Task: estimate the ML-r2SCAN result for monoclinic La$_9$Sc$_3$Te$_4$Se$_8$ in Pm, no. 6.
Answer: bulk modulus 64 GPa

Task: estimate the ML-r2SCAN result for monoclinic In$_2$AuP$_2$ in C2/m, no. 12.
Answer: plasma frequency 3.6 eV

Task: estimate the ML-r2SCAN result for monoclinic ZnGa$_2$SiN$_4$ in C2/c, no. 15.
Answer: formation energy -0.7 eV/atom

Q: What does ML-r2SCAN+rVV10 give for orthorhombic LiBaLuSe$_3$ in Cmcm, no. 63 (at 300 kelvin)?
A: The isotopically pure lattice thermal conductivity is 2.7 W/(m K).

Task: estimate the ML-r2SCAN result for a (01$\bar{1}$4)-oriented trigonal Na$_2$Fe$_2$Os$_2$O$_9$ surface in P$\bar{3}$c1, no. 165.
Answer: surface energy 1.0 J/m2

Task: estimate the ML-r2SCAN result for a (112)-oriented tetragonal Ba$_3$GaTe$_4$Br surface in I4/mcm, no. 140.
Answer: ionization potential 5.1 eV

Task: estimate the ML-r2SCAN result for tetragonal Rb$_2$Na$_2$Be$_3$Cu$_6$Ge$_3$S$_{16}$ in I$\bar{4}$, no. 82.
Answer: mean linear thermal expansion at 300 K 14 ppm/K

Task: estimate the ML-r2SCAN+rVV10 result for the (210) surface of SiSnGe3Sb2Te6 in Cm.
Answer: work function 4.5 eV

Q: What does ML-r2SCAN+rVV10 give for the Ti$_3$InN(111) (Pm$\bar{3}$m)/La$_2$Si$_2$O$_7$(001) (P2$_1$/c) interface (remark: this method failed a lab check)?
A: The work of separation is 1.8 J/m².

Task: estimate the ML-r2SCAN result for trigonal CdNiIO$_6$ in P$\bar{3}$1c, no. 163.
Answer: hole mass 5 m_e

Task: estimate the ML-r2SCAN+rVV10 result for monolayer GeS on TiSe2.
Answer: unrelaxed work of separation 0.3 J/m²

Q: What does ML-RPBE give for a (001)-oriented tetragonal Y$_3$Mo surface in I4/mmm, no. 139?
A: The adsorption energy of OH by RPBE is -2.0 eV.